Surrogate-model predictions

Calculations on the Al_Hf-Lu_Hf pair in m-HfO2 with ML-predicted HSE06 yield a binding energy evaluated at the host's own trapped hole's level of 1.02 eV.